Compound & Space group & Method & Predicted band gap [eV] \\
\hline
orthorhombic YScHf$_{2}$N$_{4}$ & Imma & ML-r²SCAN & 0.00 \\
trigonal BaPt$_{6}$Ga$_{4}$ & P-3m1 & ML-r²SCAN & 0.00 \\